# Learned estimates of DFT results for possibly hypothetical materials

Ru4MgNa2S8 (001) surface (space group P2/m, No. 10) by ML-DFT-r2SCAN -> ionization energy 2.43 eV
thallium phosphide (space group P6_3mc, No. 186), S_P defect by ML-r2SCAN+rVV10 with HSE06 band edges (remark: further charges may be stable) -> ε(+/0) − E_v 0.22 eV
gallium (010) coating on zirconium silicate (100) by ML-r2SCAN+rVV10 (remark: this method failed a lab check) -> ideal work of separation 0.75 J/m²
Rh4BaSb12 (space group Fmm2, No. 42) by ML-r2SCAN+rVV10 -> enthalpy of formation -0.47 eV per atom
ScPd9V2 (space group P4/mmm, No. 123) by ML-DFT-r2SCAN -> estimated band gap E_g 0.00 eV
SnGd2YO6 (space group P1, No. 1) by ML-r2SCAN+U -> average electron effective mass 2.9 m₀
BiSiTe3 (space group R-3, No. 148) by ML-r2SCAN+rVV10, quasi-harmonic to first order -> direction-averaged linear expansion coefficient α_L(300 K) computed with the r2SCAN functional 11.1 ppm/K
amorphous aluminum hafnium silicon oxynitride (Al0.75Hf0.2Si0.05O0.917N0.472) by ML-r2SCAN with HSE06's shift (remark: a learned potential made the glass; this method failed a lab check) -> estimated Tauc gap 4.37 eV